Estimates, from a fitted model

For each compound: ML-estimated band gap [eV]; ML-estimated room-temperature thermal conductivity [W/(m K)]
Sm2MnFeO6 | 1.22 2.7
VBi(TeO4)2 | 2.40 1.2
Zr2SeN2 | 2.52 10
BaIr0.1Ru0.9O3 | 0.26 1.7
SmFe2O4 | 0.49 3.7
Na2Lu2Ti3O10 | 3.43 1.9
Si2.97Zr0.03N4 | 5.16 49
ordered Zn0.5Hg1.5Ga2Te5 | 1.13 0.9
SbMnVO5 | 1.76 2.5
EuGaGeSe4 | 2.00 1.1
Ge0.23Pb0.77Se | 0.33 0.8
SmErO3 (Pnma, #62) | 5.44 2.1
Ba1.6SmInHg0.4Te5 | 1.22 0.49
CsZn0.42W1.58O6 | 3.70 1.4
Al0.1Ga0.9N | 3.55 32
LaIn2BiS6 | 1.28 0.66
Tb4Zr(SeO)4 | 1.20 1.7
Te0.475PbSe0.35S0.15O0.025 | 0.35 0.9
Sr3Ti3As4P6O30 | 3.03 2.0
P21/c NbSeCl | 1.02 6.9
Ca4CeMn3O12 | 1.93 2.5
Cs0.97Rb0.03HgAsSe3 (P21/c, #14) | 1.85 0.37
Li0.1Ga0.36Zn0.9Ge1.64N3 | 3.16 13
Eu3Al3As5 | 0.99 3.0
P42/n AlH9C3 | 6.28 4.0
Rb5Pr4Si4O16F | 6.15 1.1
Tb2PtZnO6 | 2.47 2.5
Ba2As1.77Sb0.23S5 | 2.07 0.71
Ba0.9Eu0.1Si2 | 0.90 3.0
InAs0.53Ge0.47 | 0.33 3.7
H4S2O14F5 | 4.72 1.2
In0.05Ga0.95N | 3.06 47